# Output of a DFT surrogate for possibly hypothetical materials (not first-principles results)

Task: estimate the ML-r2SCAN with HSE06's shift result for Hf0.64Ge0.36O1.479N0.347 glass (remark: a learned potential made the glass; this method failed a lab check).
Answer: predicted Tauc gap 4.04 eV

Task: estimate the ML-DFT (r2SCAN) result for the (30-1) surface of monoclinic FeSc2Ge2 [C2/m, no. 12].
Answer: work function 3.80 eV

Task: estimate the ML-r2SCAN+rVV10 with HSE06 band edges result for tin disulfide (0001) deposited on aluminum fluoride (10-11).
Answer: valence offset (film less substrate) 5.87 eV

Q: What does ML-DFT (r2SCAN) give for a largely disordered AlOs gate on a-HfO2 (remark: a learned potential made the glass)?
A: The unrelaxed work of separation is 3.13 J/m².

Q: What does ML-r2SCAN+rVV10 with HSE06 band edges give for indium arsenide (110) deposited on vanadium diselenide (0001) [P6_3/mmc]?
A: The valence offset (film less substrate) is 0.33 eV.

Q: What does ML-DFT (r2SCAN) give for amorphous Al74Y26 (remark: a learned potential made the glass)?
A: The density is 3.77 g/cm³.

Q: What does ML-DFT (r2SCAN) give for antimony dissolved at low concentration in Pd?
A: The heat of solution from its element is -1.73 eV.

Task: estimate the ML-r2SCAN with HSE06 band edges result for Pt3Zn on top of beryllium telluride (110) (remark: this method failed a lab check).
Answer: electron barrier 1.82 eV

Q: What does ML-DFT (r2SCAN) give for TiV12N3 [P-1]?
A: The bulk modulus is 218 GPa.

Task: estimate the ML-DFT (r2SCAN) result for trigonal AgBa5P3 [P-3m1, no. 164].
Answer: bulk modulus 28.3 GPa

Task: estimate the ML-DFT (r2SCAN) result for cubic SnCoSi [F-43m, no. 216].
Answer: bulk modulus 139 GPa

Q: What does ML-DFT (r2SCAN) give for a Pb3Sc gate on a-HfO2 (remark: a learned potential made the glass)?
A: The unrelaxed work of separation is 1.50 J/m².

Q: What does ML-r2SCAN with HSE06 band edges give for H in an interstitial position (H_i) in tetragonal Ag2SrO2 [I4_1/amd, no. 141] (remark: further charges may be stable)?
A: The transition level above valence band (0/-1) is 2.40 eV.

Q: What does ML-DFT (r2SCAN) give for tetragonal Nb4Ta9O10 [P4/mmm, no. 123]?
A: The predicted band gap is 0.00 eV.

Q: What does ML-r2SCAN+rVV10 with HSE06 band edges give for F-43m CdS(110) on Fd-3m Si(111), fit 2?
A: The valence offset (film less substrate) is -1.52 eV.

Q: What does ML-DFT (r2SCAN) give for the (100) surface of tetragonal AlAgSe2 [P-4m2, no. 115]?
A: The surface energy is 0.38 J/m².